Estimates from a network trained on simulations for materials that may not exist (not calculations):

We ran ML-r2SCAN+rVV10 with HSE06 band edges on a film of KBr(100) on LaSeF(10-10) and found that its Ev(KBr) - Ev(LaSeF) is -1.60 eV.

When Ga2 La6 Ru1 [P-62m, No. 189] is calculated with ML-DFT-r2SCAN, the estimated band gap is 0.00 eV.

We ran ML-r2SCAN+D3 on amorphous Ge0.12Te0.53Se0.35 (remark: a learned potential made the glass) and found that its ΔEf is 0.02 eV atom⁻¹.

We ran ML-DFT-r2SCAN on the potassium–tantalum anti-site defect pair in K1 O8 P2 Ta1 [R-3, No. 148] (charge: 0) and found that its formation energy of a close antisite pair is 6.01 eV.

We ran ML-r2SCAN+rVV10 with HSE06 band edges on a film of GaSb(110) on Zn2PN3(100) and found that its Ev(GaSb) - Ev(Zn2PN3) is 1.78 eV.

We ran ML-r2SCAN+rVV10 on ML WSi2N4 contacted by Re(10-10) and found that its rigid work of separation is 0.52 J/m^2.

When B1 Cl9 Ga2 [Im-3m, No. 229] is calculated with ML-r2SCAN+rVV10, the hole effective mass is 5.2 m_0.

We ran ML-DFT-r2SCAN on Ca11 Ge10 Sr9 (110) [Pmc21, No. 26] (from the bulk band edges) and found that its ionization energy is 2.70 eV.

When YBrCl2 [C2/m] is calculated with ML-DFT-HSE06, the estimated band gap is 5.45 eV.

We ran ML-r2SCAN with HSE06 band edges on Ti-site Al (Al(Ti)) in As10 Ba1 Be1 O40 Ti10 [P-1, No. 2] (remark: further charges may be stable) and found that its (1−/0) charge transition level above the VBM is 1.36 eV.

We ran ML-DFT-r2SCAN on Ag3 Al1 Zn3 [P63/m, No. 176] and found that its estimated band gap is 0.00 eV.

When the TbZn(100)/SrSnO3(010) interface is calculated with ML-r2SCAN+rVV10 (remark: this method failed a lab check), the work of separation is 4.27 J/m^2.

When β-Al0.5In0.25Ga1.25O3/β-Al0.5Ga1.5O3 on β-Al1.25Ga0.75O3(−201) is calculated with an ML model of a dielectric-dependent hybrid+SOC (remark: this method failed a lab check), the Ec(β-Al0.5Ga1.5O3) - Ec(β-Al0.5In0.25Ga1.25O3) is 0.17 eV.

When In1 Ni1 O5 Ta1 [C2/c, No. 15] is calculated with ML-DFT-r2SCAN, the formation energy is -2.15 eV atom⁻¹.

We ran ML-DFT-r2SCAN on a-SiO2/(P,Lu)Ox/a-HfO2 (P:Lu = 50:50 in the interlayer) (remark: a learned potential made the glass; this method failed a lab check; the HfO2 is largely crystalline) and found that its threshold-voltage change (ΔVTH) is -0.271 V.

When Cu4 Mn1 Ni1 Pt3 [I4/mcm, No. 140] is calculated with ML-DFT-r2SCAN, the plasma frequency is 4.51 eV.

We ran ML-r2SCAN+rVV10 on the Ga2AsP(100) [zincblende (110)]/CdCl2(0001) interface, coincidence cell 2 (remark: this method failed a lab check) and found that its work of separation is 0.20 J/m^2.

When Al0.875Ga0.125Sb/In0.9375Al0.0625P on InAs(001) is calculated with ML-HSE06+SOC (remark: this method failed a lab check), the Ev(Al0.875Ga0.125Sb) - Ev(In0.9375Al0.0625P) is 0.56 eV.

We ran ML-r2SCAN+rVV10 on CuAu(101)/calcite-type MgCO3(10−14) (remark: this method failed a lab check) and found that its work of separation is 0.48 J/m^2.

When MgIr2 on AlGaSb2(110) is calculated with ML-DFT-r2SCAN, the interface energy E_int is 0.39 J/m^2.

When Ir in Mo at 800 K is calculated with ML-DFT-r2SCAN, the grain boundary segregation free energy is -1.25 eV.

We ran ML-DFT-HSE06 on Ba1 Bi8 S12 Se3 Ti1 [P2/c, No. 13] and found that its estimated band gap is 1.26 eV.

We ran ML-r2SCAN+rVV10 on a neutral vacancy on the In sublattice (V(In)) in Ga2 In1 P3 [Cmc21, No. 36] (at the In-rich extreme) and found that its formation energy is 4.51 eV.

When Cs1 Nb1 O8 P2 [C2/c, No. 15] is calculated with ML-DFT-r2SCAN (remark: without LO-TO splitting), the ω_max(Γ) is 1268 cm^-1.

We ran ML-r2SCAN+rVV10 with HSE06 band edges on Hg-site Ba (Ba(Hg)) in Hg1 Se4 Zn3 [Pmn21, No. 31] (growth conditions giving the lowest defect formation energy) (remark: further charges may be stable) and found that its defect formation enthalpy with the Fermi energy at midgap is 1.81 eV.

We ran an ML model of a dielectric-dependent hybrid+SOC on the β-(AlxGa1−x)2O3 (x = 0.625)/β-(InxGa1−x)2O3 (x = 0.125) interface (substrate: β-AlGaO3(−201)) (remark: this method failed a lab check) and found that its Ec(β-In0.25Ga1.75O3) - Ec(β-Al1.25Ga0.75O3) is -1.21 eV.

We ran ML-DFT-r2SCAN on a largely disordered LuPt gate on amorphous Al2O3, with 7 interfacial O atoms per nm² (remark: a learned potential made the glass; this method failed a lab check) and found that its effective work function of the metal on the dielectric is 4.02 eV.

When MgCdGe2As2Sb2 [C2] is calculated with ML-r2SCAN+rVV10, the incompressibility is 53 GPa.

When Nb4N5 deposited on GaAs(110) is calculated with ML-DFT-r2SCAN, the interface energy E_int is 1.71 J/m^2.

We ran ML-r2SCAN+rVV10 with HSE06 band edges on Fm-3m Cu(111) on Cmce Ba5Sb4(100) (remark: this method failed a lab check) and found that its n-type barrier height is 0.22 eV.

We ran an ML model of the study of a defect (r2SCAN, against HSE06's band edges) on C on N's site in Zn3Ga6AlGe3N13 [P63] (remark: further charges may be stable) and found that its mid-gap defect formation energy in the most favourable chemical-potential limit is 2.15 eV.

We ran ML-DFT-r2SCAN on Sr2Ca3F10 [Fm-3m] and found that its formation energy is -3.92 eV atom⁻¹.